Machine-learning estimates, not calculations

Formula, Symmetry, System, Method, Remark, Result
c-BAs, -, substitutional N impurity at the As site neighboring a substitutional C impurity at the As site, estimated hybrid DFT (HSE06), -, binding energy (positive if they attract) (C_As(-1) + N_As(0) → C_As–N_As(-1)) 0.01 eV
sinoite (Si2N2O), -, substitutional Ca impurity at the Si site neighboring a substitutional Al impurity at the Si site, ML-estimated hybrid DFT (HSE06), shallow levels aren't counted, transition level above valence band (-2/-3) 3.39 eV
β-Ga2O3, -, vacant Ga site neighboring a substitutional C impurity at the Ga site, ML-estimated hybrid DFT (HSE06), -, binding energy (positive if they attract) (C_Ga(+1) + v_Ga(-1) → C_Ga–v_Ga(0)) 1.33 eV
α-CaF2, -, H in an interstitial position neighboring a substitutional C impurity at the F site, estimated hybrid DFT (HSE06), shallow levels aren't counted, transition level above valence band (-1/-3) 8.3 eV
alpha-quartz GeO2, No. 152, substitutional Zn impurity at the Ge site neighboring a substitutional Ti impurity at the Ge site, ML-estimated hybrid DFT (HSE06), shallow levels aren't counted, transition level above valence band (+2/+1) 0.12 eV
molybdenite (MoS2), No. 194, substitutional W impurity at the Mo site neighboring a substitutional Li impurity at the Mo site, ML-predicted hybrid DFT (HSE06), shallow levels aren't counted, transition level above valence band (-1/-2) 0.66 eV
zinc-blende SiGe, -, "F in an interstitial position neighboring a substitutional Cu impurity at the Ge site, an ordered alloy", ML-hybrid DFT (HSE06), -, binding energy (positive if they attract) (Cu_Ge(-1) + F_i(+1) → Cu_Ge–F_i(0)) 1.11 eV
wurtzite GaN, No. 186, substitutional Zn impurity at the Ga site neighboring a substitutional Y impurity at the Ga site, ML-estimated hybrid DFT (HSE06), -, binding energy (positive if they attract) (Y_Ga(0) + Zn_Ga(0) → Y_Ga–Zn_Ga(0)) 0.12 eV